Se(10-10) (P3121) covered by GaP(110) (F-43m) by ML-r²SCAN+rVV10 with HSE06 band edges -> conduction-band offset (GaP minus Se) 0.58 eV
C24H32N8O6S2 [P-1] by ML-r²SCAN+rVV10 -> Debye temperature (Θ_D) 322 K
R-3m Sb2Te3(0001) on P3221 SiO2(10-11), fit 3 by ML-r²SCAN+rVV10 -> shortest nearest-neighbour distance across the interface 2.21 Å
BaSrVSn [F-43m] by ML-r2SCAN -> total solar absorptance of an opaque surface 52.5 %
Nb2Co2Pt2ZnAl [P-4m2] by ML-r2SCAN -> real relative permittivity (n² − k²) at 633 nm 15.4
ScInNO [P-4m2] by ML-r²SCAN+U -> shear wave velocity 3.27 km/s
BP [Fmm2] by ML-r²SCAN+rVV10 and r²SCAN -> max. polar LO freq. 870 cm-1
Li3Co2Si [Fd-3m] by ML-r2SCAN -> D(E_F) 0.402 per eV per atom
Mg2GaGe9 [P4/mmm] by ML-r2SCAN -> absorption cross section per unit volume of a small sphere in water from 400 to 700 nm 6.35 μm²/μm³
NaErO2 [C2/c] by ML-r2SCAN -> elastic stiffness constant C12 67 GPa
Y9Ir6RhSe2 [P-42m] by ML-r2SCAN -> perceptual lightness L* 73.3
Ba12Be17S29 [F-43m] by ML-r2SCAN -> net magnetic moment μ 0.000 μB per atom
Cs8Pu3Cd4SnSe16 [P21/c] by ML-r²SCAN+rVV10 -> spin-orbit-corrected cohesive energy E_coh 3.34 eV/atom
KBaBiO4 [Cm] by ML-r²SCAN with spin–orbit coupling -> valence-band spin-splitting coefficient α 0.1069 eV Å
Ni10Sn3Sb3 [P-62m] by ML-r2SCAN -> largest site-resolved magnetic moment 0.198 μB
AuAlTe2 [Ibam] by ML-r²SCAN+rVV10 -> phonon contribution to the Helmholtz free energy (T = 100 K) 15.8 meV atom⁻¹
Ca5MgCo4 [C2/m] by ML-r2SCAN -> Poisson's ratio ν 0.281
(110)-oriented Mg3BeTe4 surface [P-43m], from the bulk band edges by ML-r2SCAN -> electron affinity 3.20 eV
film of SnS2(0001) (P-3m1) on BaH2(001) (Pnma), coincidence cell 2 by ML-r²SCAN+rVV10 -> interface dipole potential step ΔV 1.19 eV
Pb(HBr2)Br2 [C2/m] by ML-r²SCAN+U -> net magnetic moment μ 0.000 μB per atom
As2RhIr [I-4m2] by ML-r2SCAN -> formation enthalpy with spin-orbit coupling -0.33 eV/atom
Mg5MnGa4 [P4/mmm] by ML-r2SCAN -> cohesion energy 2.41 eV/atom
BaIrSnGe [P4/nmm] by ML-r2SCAN -> Young's modulus (Y) 71 GPa
Mg3Sc4InGa2Pd10 [I4/mmm] by ML-r2SCAN -> Young's modulus (Y) 87 GPa
Zn0.25Mg0.75Se0.75Te0.25/In0.25Al0.6875Ga0.0625As heterojunction, pseudomorphic on InAs(001) by ML-HSE06 with spin–orbit coupling -> predicted band gap of Zn0.25Mg0.75Se0.75Te0.25 2.46 eV
BaLi2SiTe3O [Cm] by ML-r²SCAN+rVV10 and r²SCAN -> integrated intensity of the strongest infrared absorption band 905 km/mol
B2ZnTiO6 [P21/c] by ML-PBEsol -> Young's modulus (Y) 204 GPa
Y2CoIn [P4/mmm] by ML-r2SCAN -> LSPR quality factor −ε′/ε″ (λ = 633 nm) 0.00
SrMgSiSe4 [P21/m] by ML-r²SCAN+rVV10 -> energy distance from the lowest conduction band to the next 0.47 eV
La7Ga7Sb2S14O10 [Cm] by ML-r2SCAN -> effective g_33 along the optimum direction 47 mV m/N
VCoGa2 [Pmc21] by ML-r2SCAN -> energetic preference for ferromagnetism over the lowest-lying alternative ordering -50 meV per magnetic atom
C12H14N2S6 [P-1] by ML-HSE06 -> predicted band gap with SOC 1.46 eV